Surrogate-model predictions

{"formula": "orthorhombic Sb2Se3 (100) with a rock-salt LiF (100) overlayer", "xc": "ML-estimated r²SCAN+rVV10", "work of separation [J/m²]": 0.19}